Machine-learning estimates, not calculations

At the ML-predicted hybrid DFT (HSE06) level, the complex formed by a substitutional Mg impurity at the Ga site and Cr in an interstitial position in alpha-gallium nitride shows a binding energy (positive if they attract) (Fermi level at the valence band's top) of 1.85 eV.
At the ML-predicted hybrid DFT (HSE06) level, the complex formed by a substitutional Fe impurity at the Ge site and Na in an interstitial position in argutite (germanium dioxide) shows a binding energy (positive if they attract) (Fe_Ge(0) + Na_i(+1) → Fe_Ge–Na_i(+1)) of 0.24 eV.
According to surrogate DFT (r2SCAN), migration of the As(Mo)–V(Mo) pair in bcc molybdenum (space group Im3̄m) has a migration barrier of 1.54 eV.
At the ML-predicted DFT (r2SCAN) level, Ta migration by the interstitial mechanism in ZrO2 (space group P21/c) (monoclinic, charge +3) shows a migration barrier of 2.43 eV.